# A fitted model's guesses

Calculations on cubic GaAs(110) on trigonal Mg₄Ta₂O₉(0001) with ML-r²SCAN+rVV10 with HSE06 band edges yield a VBM of GaAs relative to Mg₄Ta₂O₉ of 1.57 eV.
Calculations on hexagonal WSe₂(0001) on tetragonal MgAs₄(100) with ML-r²SCAN+rVV10 with HSE06 band edges yield a VBM of WSe₂ relative to MgAs₄ of -0.41 eV.
Calculations on rhombohedral Al₄C₃(0001) on orthorhombic BiNbO₄(010) with ML-r²SCAN+rVV10 with HSE06 band edges yield a VBM of Al₄C₃ relative to BiNbO₄ of 2.16 eV.
With ML-r²SCAN+rVV10 with HSE06 band edges, we obtain for Pnma GeSe(001) on Fm-3m NaCl(110) a VBM of GeSe relative to NaCl of 2.94 eV.
With ML-r²SCAN+rVV10 with HSE06 band edges, we obtain for hexagonal AlN(101̄0) on rhombohedral Bi₂GeTe₄(0001) a VBM of AlN relative to Bi₂GeTe₄ of -1.38 eV.
With ML-r²SCAN+rVV10 with HSE06 band edges, we obtain for F-43m GaSb(111)A on Fdd2 Ag2O3(010) a VBM of GaSb relative to Ag₂O₃ of 1.44 eV.
Calculations on P-4m2 InGaAs2(100) [zincblende (110)] on Fm-3m PbS(100) with ML-r²SCAN+rVV10 with HSE06 band edges yield a VBM of InGaAs₂ relative to PbS of 0.18 eV.
Calculations on rhombohedral SrCN₂(112̄0) on cubic Ge(100) with ML-r²SCAN+rVV10 with HSE06 band edges yield a VBM of SrCN₂ relative to Ge of -2.77 eV.